Compound	Space group	Functional	Cohesive energy Ec [eV/atom]
Ni₂Pb₃Ge	P-1	ML-r2SCAN	3.58
Y₂Er₂In₆Cu₇Ni₇	P6₃mc	ML-r2SCAN	4.13
ZrCoCaSi₂	I-4m2	ML-r2SCAN	4.94
CaLaMg₂Ru	P4/mmm	ML-r2SCAN	3.24
AgGa₂SSe₂	Cmc2₁	ML-r2SCAN+rVV10	3.45
V₂Ti	I4/mmm	ML-r2SCAN	4.64
CoPtAl2	P4/mmm	ML-r2SCAN	5.22
Zn3P2	I41/acd	ML-r2SCAN+rVV10	2.64